At the ML-DFT-HSE06 level, N_{S} in Cd2ZnS2Se (Cmc21) (remark: further charges may be stable) shows a (0/−1) thermodynamic transition level above the valence band edge of 0.5 eV. According to ML-r²SCAN with hybrid band edges, an a-Sc0.7Nb0.3O1.8/single-layer WSe2 gate stack (remark: a learned potential made the glass; this method failed a lab check) has a conduction band offset (Sc0.7Nb0.3O1.8 relative to WSe2) of 0.8 eV.